Estimated by a model fitted to DFT

| compound | functional | remark | work of separation W_sep [J m-2] |
|---|---|---|---|
| hexagonal Hf5Si3(10-10)/cubic Laves phase NdMg2(111) interface | ML-predicted r2SCAN+rVV10 | - | 2.7 |
| tetragonal HfSiS(001)/hexagonal Nb2AlC(0001) interface | ML-predicted r2SCAN+rVV10 | - | 2.7 |
| orthorhombic SrCaSi(001)/hexagonal AlN(10-10) interface | ML-predicted r2SCAN+rVV10 | - | 1.4 |
| hexagonal close-packed Os(0001)/rhombohedral BaNiF6(11-20) interface | ML-predicted r2SCAN+rVV10 | this method failed a lab check: work of separation | 2.2 |
| Ta(110)–ZnGa2O4(001) interface | ML-predicted r2SCAN+rVV10 | this method failed a lab check: a work of adhesion's change between two substrates | 2.1 |
| cubic Fe(110)/cubic GaP(110) interface | ML-predicted r2SCAN+rVV10 | this method failed a lab check: work of separation | 2.5 |
| orthorhombic Nb2C(201)/orthorhombic MoP2(010) interface | ML-predicted r2SCAN+rVV10 | - | 3.7 |
| Sr(001)–MoSi2(101) interface | ML-predicted r2SCAN+rVV10 | this method has passed no lab check, and failed one on pairs that react | 2.1 |
| orthorhombic Ta5B6(010)/cubic Rb2TeCl6(100) interface | ML-predicted r2SCAN+rVV10 | this method failed a lab check: work of separation | 0.4 |
| R-3m NaLuS2(0001) on F-43m BAs(111)A | ML-predicted r2SCAN+rVV10 | - | 0.3 |
| Pm-3m Pd3Sn(100) on F-43m TiNiSn(100) | ML-predicted r2SCAN+rVV10 | this method failed a lab check: work of separation | 3.3 |
| cubic LaSb(100)/cubic Fe(110) interface | ML-predicted r2SCAN+rVV10 | - | 2.2 |
| face-centered cubic Pt(100)/cubic LaPd3(110) interface | ML-predicted r2SCAN+rVV10 | - | 3.8 |
| hexagonal Zr(10-11)/rhombohedral Bi2Te3(0001) interface | ML-predicted r2SCAN+rVV10 | this method failed a lab check: work of separation | 2.4 |
| tetragonal Mo2N(001)/rhombohedral SrNiF6(11-20) interface | ML-predicted r2SCAN+rVV10 | this method failed a lab check: work of separation | 3.5 |
| cubic Laves phase MgCu2(111)/trigonal Se(10-10) interface | ML-predicted r2SCAN+rVV10 | this method failed a lab check: work of separation | 2.3 |
| hexagonal Sc5Si3(0001)/tetragonal Pt2Si(101) interface | ML-predicted r2SCAN+rVV10 | - | 3.4 |
| C2/m Al2O3(100) on Ibam SiSe2(010) | ML-predicted r2SCAN+rVV10 | - | 0.3 |
| cubic SrTl(111)/CsCl-type YbPd(111) interface | ML-predicted r2SCAN+rVV10 | - | 1.9 |
| Al3Sc(111)–HfC(110) interface | ML-predicted r2SCAN+rVV10 | this method has passed no lab check, and failed one on pairs that react | 4 |
| Rh(001)–V2O5(001) interface | ML-predicted r2SCAN+rVV10 | this method failed a lab check: a work of adhesion's change between two substrates | 1.2 |
| tetragonal CdSiAs2(101)/cubic CsBr(100) interface | ML-predicted r2SCAN+rVV10 | - | 0.4 |
| In(101)–Ta2Si(112) interface | ML-predicted r2SCAN+rVV10 | this method has passed no lab check, and failed one on pairs that react | 2.3 |
| body-centered cubic Mo(110)/orthorhombic TiSi(210) interface | ML-predicted r2SCAN+rVV10 | - | 4.1 |